Surrogate-model predictions

monoclinic HfO2, Ta_Hf-Ti_Hf complex by ML-predicted HSE06 → binding energy, neutral complex from neutral partners 1.16 eV